Neural-network predictions for possibly hypothetical materials (not simulated directly)

- GaP0.125As0.875/Ga0.125Al0.875As heterostructure grown on Ge(001): ML-HSE06 + SOC (remark: this method failed a lab check) conduction band step from GaAs0.875P0.125 to Al0.875Ga0.125As 0.08 eV
- film of Fm-3m TiN(100) on P-421m BaSe3(001), coincidence cell 2: ML-r²SCAN+rVV10 (remark: this method failed a lab check) ideal work of separation 0.89 J/m2
- ZrRuB4 [#55]: ML-PBEsol intrinsic resistivity at 300 K 35.4 μΩ cm
- film of P4/nmm NdSF(001) on Cmcm TaB(111): ML-r²SCAN+rVV10 (remark: this method failed a lab check) ideal work of separation 1.73 J/m2
- ZnSn(SO4)3 [R3c]: ML-HSE06 predicted band gap 4.71 eV
- SiSr [#225], (110) face: ML-r²SCAN+rVV10 γ_surf 0.66 J/m2
- Rh(111) on Si-ended Ti3SiC2(0001) (312 MAX structure): ML-r²SCAN+rVV10 (remark: this method failed a lab check) ideal work of separation 4.99 J/m2
- Pm31AsN30 [#148]: ML-r²SCAN formation energy per atom -1.65 eV atom⁻¹
- Ba3Sn2O [#55], barium–tin anti-site defect pair, charge: 0: ML-r²SCAN+rVV10 ΔE for site exchange of a nearby atom pair 3.51 eV
- Ta2PdBe3 [#166], (0001) face: ML-r²SCAN vacuum work function 4.18 eV
- La7TmW12O48 [Cm]: ML-HSE06 (remark: 4f levels left out) predicted band gap 5.90 eV
- Ba6Gd2Te2WO18 [P-3]: ML-r²SCAN formation energy per atom -2.74 eV atom⁻¹